calcium tin oxide (Ca2SnO4) (Pbam, orthorhombic)
functional: ML-GW (G0W0@r²SCAN)
estimated bandgap: 5.2 eV